Estimates, from a fitted model

Table. ML-estimated atomic volume [Å³].
KTmSe2, 28.0
Ga3Se, 21.0
Mn2Cd3Ga2, 18.11
H4C2SeBrO2, 13.61
H2CaCIO, 16.96
Rb5Ba6Fe6Cu9O29, 14.88
P-1 Zr2W4O11F2, 11.93
Ba3Y2Cu2ZrO10, 14.39